Surrogate-model predictions

Formula & Space group & Case & Method & Remark & Result \\
\hline
monoclinic ZrO$_{2}$ & P2$_{1}$/c & Mn-Sc pair ($\mathrm{Mn_{i}}$–$\mathrm{Sc_{Zr}}$) & surrogate hybrid DFT (HSE06) & - & binding energy (positive if they attract) (Sc_Zr(-1) + Mn_i(+2) → Sc_Zr–Mn_i(+1)) 0.78 eV \\
GeO2 & P42/mnm & Cr migration by the interstitial mechanism, rutile, charge +1 & estimated DFT (r2SCAN) & - & migration barrier 0.58 eV \\
hexagonal aluminum nitride (AlN) & P6$_{3}$mc & Bi interstitial migration, wurtzite, q=+1 & ML-hybrid DFT (HSE06) & - & migration barrier 1.42 eV \\
diamond-cubic Ge & Fd-3m & Al-Ag pair ($\mathrm{Al_{Ge}}$–$\mathrm{Ag_{Ge}}$) & surrogate hybrid DFT (HSE06) & shallow levels aren't counted & transition level above valence band (0/-1) 0.15 eV \\
beta-Ga$_{2}$O$_{3}$ & - & H-Be pair ($\mathrm{H_{i}}$–$\mathrm{Be_{i}}$) & ML-predicted hybrid DFT (HSE06) & - & binding energy (positive if they attract) (Be_i(0) + H_i(+1) → Be_i–H_i(+1)) 0.45 eV \\
zinc-blende AlAs & - & vacancy-vacancy pair ($\mathrm{Va_{Al}}$–$\mathrm{Va_{Al}}$) & estimated hybrid DFT (HSE06) & shallow levels aren't counted & transition level above valence band (-2/-3) 1.59 eV \\
monoclinic hafnium zirconium oxide (HfZrO$_{4}$) & Pc & O-Lu pair ($\mathrm{O_{i}}$–$\mathrm{Lu_{Zr}}$), an ordered alloy & ML-hybrid DFT (HSE06) & - & binding energy (positive if they attract) (Lu_Zr(-1) + O_i(0) → Lu_Zr–O_i(-1)) 0.26 eV \\
theta-Al$_{2}$O$_{3}$ & - & Ta-La pair ($\mathrm{Ta_{Al}}$–$\mathrm{La_{Al}}$) & ML-predicted hybrid DFT (HSE06) & shallow levels aren't counted & transition level above valence band (-1/-2) 6.37 eV \\
Si2N2O & Cmc21 & interstitial Cr next to interstitial N & ML-predicted hybrid DFT (HSE06) & - & binding energy (positive if they attract) (Cr_i(0) + N_i(-2) → Cr_i–N_i(-2)) 2.57 eV \\
monoclinic indium gallium zinc oxide (InGaZnO$_{4}$) & P2/m & Sb-Ga pair ($\mathrm{Sb_{Ga}}$–$\mathrm{Ga_{In}}$), an ordered alloy & ML-predicted hybrid DFT (HSE06) & - & binding energy (positive if they attract) (Ga_In(0) + Sb_Ga(+2) → Ga_In–Sb_Ga(+2)) 0.04 eV \\
4H-SiC & - & Cl-O pair ($\mathrm{Cl_{i}}$–$\mathrm{O_{C}}$) & surrogate hybrid DFT (HSE06) & shallow levels aren't counted & transition level above valence band (+3/+1) 0.4 eV \\
ferroelectric orthorhombic HfO$_{2}$ & - & Zr-Br pair ($\mathrm{Zr_{Hf}}$–$\mathrm{Br_{O}}$) & ML-estimated hybrid DFT (HSE06) & - & binding energy (positive if they attract) (Br_O(+3) + Zr_Hf(0) → Br_O–Zr_Hf(+3)) 0.02 eV \\
diamond (C) & - & Ni-H pair ($\mathrm{Ni_{i}}$–$\mathrm{H_{i}}$) & ML-hybrid DFT (HSE06) & shallow levels aren't counted & transition level above valence band (+1/0) 2.03 eV \\
ZnTe & F-43m & W migration by the vacancy mechanism, zinc-blende, on Zn's site, paired with a vacancy of Zn, charge -1 & estimated hybrid DFT (HSE06) & - & migration barrier 1.69 eV \\
HfSiO4 & I41/amd & As on O's site next to Mo on Hf's site & surrogate hybrid DFT (HSE06) & - & binding energy (positive if they attract) (As_O(0) + Mo_Hf(+2) → As_O–Mo_Hf(+2)) 1.07 eV \\
2H-WS$_{2}$ & P6$_{3}$/mmc & Si-F pair ($\mathrm{Si_{W}}$–$\mathrm{F_{S}}$) & ML-predicted hybrid DFT (HSE06) & shallow levels aren't counted & transition level above valence band (0/-1) 0.3 eV \\